Estimates from a network trained on simulations for possibly hypothetical materials:

Calculations on Rb2UTe3 (C2/m, No. 12) with ML-r2SCAN+rVV10 yield an estimated Eg (with SOC) of 0.49 eV.
Calculations on RbAgCeF6 (P-31c, No. 163) with ML-r2SCAN meta-GGA yield a mh* along c of 44 m₀.
With ML-r2SCAN+rVV10, we obtain for Ba2ZnRh (R-3m, No. 166) a width of the hyperbolic region of 0.000 eV.
With ML-r2SCAN shifted to the HSE06 gap, we obtain for distrontium stannate (Sr2SnO4) (Imma, No. 74) an Abbe number Vd of 34.5.